Machine-learning estimates for real and hypothetical materials (not simulated directly):

Rb2NbNiS4 (Fddd) by ML-r2SCAN+rVV10 shifted to the HSE06 gap -> birefringence at 589 nm 0.4
Mg3TeO6 (C2/c) by ML-r2SCAN shifted to the HSE06 gap -> birefringence at 589 nm 0.023
orthorhombic strontium indate (Pnma, orthorhombic) by ML-r2SCAN shifted to the HSE06 gap -> birefringence at 589 nm 0.03
rhombohedral sodium nitrate (R3m, rhombohedral) by ML-r2SCAN shifted to the HSE06 gap -> birefringence at 589 nm 0.4
pseudobrookite Sc2TiO5 by ML-r2SCAN shifted to the HSE06 gap -> birefringence at 589 nm 0.06
Tm2B8O15 (P21) by ML-r2SCAN shifted to the HSE06 gap -> birefringence at 589 nm 0.03
LiPO3 (Pm) by ML-r2SCAN shifted to the HSE06 gap -> birefringence at 589 nm 0.025
monoclinic Rb2CuVO4 (C2/c, monoclinic) by ML-r2SCAN shifted to the HSE06 gap -> birefringence at 589 nm 0.17
orthorhombic Zn8H4CuN2O4 (Pnma, orthorhombic) by ML-r2SCAN+rVV10 shifted to the HSE06 gap -> birefringence at 589 nm 0.10
monoclinic Y3ReO8 (P21/c, monoclinic) by ML-r2SCAN shifted to the HSE06 gap -> birefringence at 589 nm 0.06
CsCuP2S6 (I4/mcm) by ML-r2SCAN+rVV10 shifted to the HSE06 gap -> birefringence at 589 nm 0.3
rhombohedral KLi2Si9BSb2N12 (R3, rhombohedral) by ML-r2SCAN shifted to the HSE06 gap -> birefringence at 589 nm 0.08
orthorhombic zirconium molybdate phosphate (Pbcn, orthorhombic) by ML-r2SCAN shifted to the HSE06 gap -> birefringence at 589 nm 0.020
Tl3In6Cu3Se4O8 (Ccc2) by ML-r2SCAN+rVV10 shifted to the HSE06 gap -> birefringence at 589 nm 0.3
triclinic C10H10FMnO3Cd (P-1, triclinic) by ML-r2SCAN+rVV10 shifted to the HSE06 gap -> birefringence at 589 nm 0.10
orthorhombic oxonium hydrogen sulfate (P212121, orthorhombic) by ML-r2SCAN+rVV10 shifted to the HSE06 gap -> birefringence at 589 nm 0.05
monoclinic Ta2O4(CO3) (P21/c, monoclinic) by ML-r2SCAN+rVV10 shifted to the HSE06 gap -> birefringence at 589 nm 0.12
orthorhombic Tb3InS6 (Cmc21, orthorhombic) by ML-r2SCAN shifted to the HSE06 gap -> birefringence at 589 nm 0.09
tetragonal EuCuIF (P4/nmm, tetragonal) by ML-r2SCAN shifted to the HSE06 gap -> birefringence at 589 nm 0.07
triclinic C9H13Cl2CoNSe2 (P-1, triclinic) by ML-r2SCAN+rVV10 shifted to the HSE06 gap -> birefringence at 589 nm 0.16
trigonal Sr4NiO5 (P-3m1, trigonal) by ML-r2SCAN+U+rVV10 shifted to the HSE06 gap -> birefringence at 589 nm 0.03
orthorhombic CsAlGaH6 (Pbcm, orthorhombic) by ML-r2SCAN shifted to the HSE06 gap -> birefringence at 589 nm 0.09
orthorhombic BiGa2SbO8 (Cmmm, orthorhombic) by ML-r2SCAN shifted to the HSE06 gap -> birefringence at 589 nm 0.22
tetragonal Cs2KTa(O2)4 (I-42m, tetragonal) by ML-r2SCAN shifted to the HSE06 gap -> birefringence at 589 nm 0.04